Estimates, from a fitted model

Parameter used for TlInSiSe4 (Pnma) — ML-estimated band gap energy: 2.11 eV
# room-temperature ML-estimated incompressibility for EuSr2(FeAs)6
value = '56 GPa'